# Output of a DFT surrogate for materials that may not exist

ML-HSE06 hybrid DFT run on cadmium hafnate (P21/m) finished: electronic permittivity = 3.70
an ML model of a dielectric-dependent hybrid + SOC run on AgNbO3/BiAlO3 heterostructure (substrate: BiAlO3(001)) (remark: this method failed a lab check) finished: electron barrier from the first layer into the second = 0.62 eV